Sr$_{2}$Ta$_{2}$O$_{7}$ (Fd$\bar{3}$m, no. 227)
functional: ML-r2SCAN meta-GGA
effective mass of electrons: 0.67 m0

NaCaAlF$_{6}$ (P$\bar{3}$1c, no. 163), (11$\bar{2}$3) surface
functional: ML-r2SCAN meta-GGA
ionisation energy: 8.63 eV

La$_{3}$ScNiGa$_{7}$ (P6$_{3}$, no. 173)
functional: ML-r2SCAN meta-GGA
remark: without LO-TO splitting
ω$_{max}$(Γ): 233 cm^-1

InBiS$_{3}$ (R$\bar{3}$, no. 148)
functional: ML-rev-vdW-DF2
estimated band gap: 1.06 eV

FeCoGe3Au2O12 (P21/m)
functional: ML-r²SCANh
remark: without LO-TO splitting
ω$_{max}$(Γ): 882 cm^-1

PtSn contact to c-BN(001)
functional: ML-r2SCAN meta-GGA
γ$_{int}$: 4.98 J/m2

TiSi$_{2}$N$_{4}$ (Pbca, no. 61), (100) surface, from the bulk band edges
functional: ML-HSE06 hybrid DFT
ionisation energy: 6.83 eV

calcium titanate (010) (Pnma)/sodium nitrate (11$\bar{2}$0) (R$\bar{3}$c)
functional: ML-r²SCAN+rVV10
remark: this method failed a lab check
work per unit area to separate the interface into two free surfaces: 0.75 J/m2

CsInF$_{4}$·2H$_{2}$O (C2/c, no. 15)
functional: ML-r2SCAN meta-GGA
effective mass of electrons: 0.54 m0

TlLuSe$_{4}$ (P4/nbm, no. 125), (001) surface
functional: ML-r2SCAN meta-GGA
ionisation energy: 3.66 eV

Ag$_{2}$Cr$_{2}$SbS$_{6}$ (C2/m, no. 12), (110) surface
functional: ML-RPBE
H adsorption energy (RPBE): 0.11 eV

LuY(BO$_{3}$)$_{2}$ (R$\bar{3}$, no. 148)
functional: ML-HSE06 hybrid DFT
ε$_{s}$: 11.4

glassy Si$_{0.06}$Sb$_{0.1}$Te$_{0.84}$
functional: ML-r²SCAN+D3
remark: a learned potential made the glass
estimated E$_{gap}$ (excl. tail states): 0.90 eV

Ba$_{2}$Hg(BO$_{3}$)$_{2}$ (Pnnm, no. 58), point defect V$_\text{O}$
functional: ML-r²SCAN with HSE06 band edges
remark: further charges may be stable
trap level E$_{t}$ − E$_{v}$ (0/+1): 2.22 eV

melt-quenched amorphous Fe$_{0.66}$Co$_{0.1}$B$_{0.24}$
functional: ML-r2SCAN meta-GGA
remark: a learned potential made the glass; the modulus is about 15% above a fully relaxed glass's
Young's modulus: 188 GPa

glassy SiTaAlO$_{x}$N$_{y}$ (Si:Ta:Al = 78:12:10, O:N = 87:13)
functional: ML-HSE06 hybrid DFT
remark: a learned potential made the glass
estimated gap with tail states: 4.06 eV

RbBi$_{2}$F$_{7}$ (Cmmm, no. 65)
functional: ML-r2SCAN meta-GGA
ΔH$_{f}$: -2.66 eV atom⁻¹

BaNi$_{2}$(SbS$_{4}$)$_{2}$ (R$\bar{3}$, no. 148)
functional: ML-HSE06 hybrid DFT
ε$_{inf}$: 7.56

nickel monosilicide contact to CdZnTe$_{2}$(110)
functional: ML-r2SCAN meta-GGA
γ$_{int}$: 1.33 J/m2

Ni$_{3}$Sn$_{4}$ contact to AlGaN$_{2}$(000$\bar{1}$)
functional: ML-r²SCAN with HSE06 band edges
remark: this method failed a lab check
electron Schottky barrier: 2.28 eV

Fe$_{3}$GaB (R$\bar{3}$m, no. 166), (01$\bar{1}$8) surface
functional: ML-r2SCAN meta-GGA
specific surface energy: 1.94 J/m2

PdCdSb (F-43m)
functional: ML-r²SCAN+rVV10
bulk modulus B: 99 GPa

BiAlTeO$_{6}$ (P$\bar{6}$c2, no. 188), (10$\bar{1}$2) surface
functional: ML-r2SCAN meta-GGA
specific surface energy: 1.05 J/m2

Mg$_{3}$BeSe$_{2}$S$_{2}$ (P$\bar{1}$, no. 2), temp. 300 K
functional: ML-r²SCAN+rVV10
isotopically pure κ$_{ph}$: 8.4 W/(m K)

Al$_{4}$Cd$_{2}$Se$_{5}$S$_{2}$ (C2, no. 5)
functional: an ML model of an optimally tuned hybrid with spin-orbit coupling
estimated band gap: 3.26 eV

glassy Ga$_{0.3}$Sb$_{0.22}$Se$_{0.38}$S$_{0.1}$
functional: ML-r²SCAN+D3
remark: a learned potential made the glass
formation energy: -0.42 eV atom⁻¹

bilayer GeS
functional: ML-r²SCAN+rVV10
remark: this method failed a lab check
energy per unit area required to separate the layers: 0.461 J/m2

Pd$_{5}$Ge (P2/m, no. 10), (10$\bar{2}$) surface
functional: ML-r2SCAN meta-GGA
work function Φ: 4.90 eV

Ba$_{2}$AgInO$_{4}$ (P4/mmm, no. 123)
functional: ML-r2SCAN meta-GGA
remark: without LO-TO splitting
ω$_{max}$(Γ): 661 cm^-1

molybdenum trioxide (100) (Pnma)/Ag$_{2}$BaSnS$_{4}$(001) (I222)
functional: ML-r²SCAN+rVV10
remark: this method failed a lab check
work per unit area to separate the interface into two free surfaces: 0.33 J/m2

La$_{2}$Au$_{3}$Si (R3m, no. 160)
functional: ML-r2SCAN meta-GGA
ΔH$_{f}$: -0.82 eV atom⁻¹

MgIr2Se4 (Fd-3m)
functional: ML-r2SCAN meta-GGA
hole mass: 1.89 m0